Estimated by a model fitted to DFT

crystal & symmetry & system & method & result \\
\hline
wurtzite GaN & P63mc & zinc replacing a gallium atom next to a Mn_i interstitial & surrogate HSE06 & binding energy (positive if they attract) (Zn_Ga(-1) + Mn_i(0) → Zn_Ga–Mn_i(-1)) 0.37 eV \\
o-HfO2 & Pca21 & interstitial Co next to interstitial H & surrogate HSE06 & binding energy with the Fermi level at mid-gap -0.04 eV \\